Estimated by a model fitted to DFT

- monoclinic ZrO2 (P2_1/c), pair made of a Sn dopant on a Zr site and a Re dopant on a Zr site: surrogate DFT-HSE06 (remark: shallow levels aren't counted) (2+/1+) level relative to the valence band maximum 2.82 eV
- zinc-blende ZnS (F-43m), pair made of a W dopant on a Zn site and a Mg dopant on a Zn site: ML-predicted DFT-HSE06 (remark: shallow levels aren't counted) (1-/2-) level relative to the valence band maximum 3.31 eV